crystal & space group & method & result \\
\hline
Y5ScAg4 & P4/mmm & ML-DFT (r2SCAN) & AU 0.11 \\
Sr₂AsMoO₆ & Cmme & ML-r2SCAN+U shifted to the HSE06 gap & threshold energy for direct absorption of 10 per micrometer 2.6 eV \\